# Approximate values from a learned model for real and hypothetical materials (not calculations)

When the InGaSb (In fraction 0.125)/AlAsSb (Sb fraction 0.875) interface, strained to InAs (001) is calculated with ML-HSE06 with spin–orbit coupling (remark: this method failed a lab check), the hole barrier from the first layer into the second is 0.58 eV.
We ran ML-HSE06 with spin–orbit coupling on In0.0625Al0.3125Ga0.625N/Mg0.0625Zn0.9375O on GaN(0001) (remark: this method failed a lab check) and found that its hole barrier from the first layer into the second is -0.19 eV.
When the InGaP (In fraction 0.875)/Al0.5Ga0.5As0.375Sb0.625 interface, strained to InP (001) is calculated with ML-HSE06 with spin–orbit coupling (remark: this method failed a lab check), the hole barrier from the first layer into the second is -0.73 eV.
When the In0.625Ga0.375As0.25P0.75/InAlAs (In fraction 0.6875) interface, strained to InP (001) is calculated with ML-HSE06 with spin–orbit coupling (remark: this method failed a lab check), the hole barrier from the first layer into the second is -0.11 eV.
We ran ML-HSE06 with spin–orbit coupling on the InAsP (P fraction 0.5625)/In0.8125Al0.1875As0.75P0.25 interface, strained to GaSb (110) (remark: this method failed a lab check) and found that its hole barrier from the first layer into the second is -0.04 eV.
When InP/Zn0.625Mg0.375Se on InP(001) is calculated with ML-HSE06 with spin–orbit coupling (remark: this method failed a lab check), the hole barrier from the first layer into the second is 0.65 eV.
We ran ML-HSE06 with spin–orbit coupling on GaN/Mg0.0625Cd0.25Zn0.6875O on AlN(0001) (remark: this method failed a lab check) and found that its hole barrier from the first layer into the second is -0.19 eV.
We ran ML-HSE06 with spin–orbit coupling on the In0.5Al0.125Ga0.375As/InP interface, strained to Zn0.5625Cd0.4375S (001) (remark: this method failed a lab check) and found that its hole barrier from the first layer into the second is 0.42 eV.
We ran ML-HSE06 with spin–orbit coupling on the SiGe (Ge fraction 0.875)/HgMgS (Hg fraction 0.3125) interface, strained to GaAs (110) (remark: this method failed a lab check) and found that its hole barrier from the first layer into the second is 2.10 eV.
We ran ML-HSE06 with spin–orbit coupling on In0.1875Ga0.8125As0.9375P0.0625/In0.375Ga0.625P on Al0.5625Ga0.4375P(001) (remark: this method failed a lab check) and found that its hole barrier from the first layer into the second is 0.59 eV.
We ran ML-HSE06 with spin–orbit coupling on the InAsP (P fraction 0.875)/In0.0625Al0.5Ga0.4375As0.8125P0.1875 interface, strained to GaAs (110) (remark: this method failed a lab check) and found that its hole barrier from the first layer into the second is 0.20 eV.
When the GaAsSb (Sb fraction 0.625)/In0.75Al0.25As0.375P0.625 interface, strained to InP (001) is calculated with ML-HSE06 with spin–orbit coupling (remark: this method failed a lab check), the hole barrier from the first layer into the second is 0.88 eV.